# Surrogate-model predictions for known or invented materials (not simulated directly)

ML-r²SCAN predicts that Ni4Au5Ir (space group P-6, no. 174) has a cohesive energy of 4.18 eV/atom. ML-r²SCAN predicts that TiMn3Ir2Cu2 (space group P-4m2, no. 115) has a DOS at the Fermi level (SOC included) of 0.479 per eV per atom. ML-r2SCAN with HSE06 band edges gives the WNi4/Ge(111) interface (remark: this method failed a lab check) a Schottky barrier Φp of 0.00 eV. ML-r²SCAN predicts that NaBiO3 (space group R-3, no. 148) has a phonon contribution to the Helmholtz free energy (T = 298 K) of 24 meV/atom. ML-r²SCAN gives Al9Pd3Pt7Rh3 (space group Cm, no. 8) an interband contribution to ε2 at 1.25 eV of 30.1. ML-r2SCAN+rVV10 predicts that K3Tl2I9 (space group P-3m1, no. 164) has a m*h,∥c of 1.32 m0. ML-r²SCAN predicts that SnB4S7 (space group Pmn2_1, no. 31) has a phonon contribution to the Helmholtz free energy (T = 100 K) of 70.5 meV/atom. ML-r2SCAN shifted to the HSE06 gap gives TlIrF6 (space group R-3) a static index of refraction (electronic only) of 1.93. ML-r2SCAN+U shifted to the HSE06 gap gives RhOF (space group Pmn2_1, no. 31) a static electronic birefringence of 0.50. ML-HSE06 + SOC gives GaAs/Si0.03125Ge0.96875 on Si0.75Ge0.25(001) an estimated band gap of the second layer of 0.608 eV. ML-r²SCAN gives ScNiPb2S2 (space group P-3, no. 147) a C44 of 19.7 GPa. ML-r2SCAN+rVV10 and r2SCAN gives ordered Ba0.5Ca0.5Se0.5S0.5 (space group R3m, no. 160) an electron polaron binding energy of 57 meV.